Compound & Symmetry & Method & Result \\
\hline
Tl5PbSi3 & Cmce & ML-DFT (PBEsol) & incompressibility 33.3 GPa \\
Al$_7$F$_{48}$Fr$_{16}$Na$_8$Sc & R$\bar{3}$m & ML-DFT (r2SCAN) & electron effective mass 0.45 m_e \\